# Properties predicted by machine learning for known or invented materials

- Na3AgO2 [Ibam], N on O's site: ML-DFT-HSE06 (remark: further charges may be stable) transition level above valence band (+1/0) 0.25 eV
- Ag2CoScF7 [Imma]: ML-DFT-HSE06 predicted band gap 3.43 eV
- Cs6Rb3Ce3Pu2Np4S18 [C2/m]: ML-r2SCAN+rVV10 mean electron mass 10.7 m_e
- C4H5N2SCl [C2/c]: ML-r2SCAN+rVV10 energy of formation -0.13 eV/atom
- LaRhTe [F-43m]: ML-r2SCAN+rVV10 mean electron mass 0.29 m_e
- P-3m1 TiSe2(0001) on P63/mmc BN(0001): ML-r2SCAN+rVV10 with HSE06 band edges (remark: this method failed a lab check) electron barrier 4.13 eV
- Ni2CoSe4 [C2/m]: ML-DFT-r2SCAN shear modulus 39.9 GPa
- MgSiBi16Sb4 [Amm2]: ML-r2SCAN+rVV10 predicted band gap 0.00 eV
- Al–Si–Ti–O glass (21.8 at.% Al, 12.9 at.% Si, 2.2 at.% Ti and 63 at.% O): an ML model of a learned potential density 2.64 g/cm³
- Tm2SSi2(211) [P4/mbm]: ML-DFT-r2SCAN surface energy 0.93 J/m2
- crystalline Zr3WN4 on amorphous Al2O3: ML-DFT-r2SCAN (remark: a learned potential made the glass; this method failed a lab check) effective work function 4.51 eV
- α-CaF2(111)/cubic RbH(100) heterojunction: ML-r2SCAN+rVV10 with HSE06 band edges valence offset (film less substrate) -4.90 eV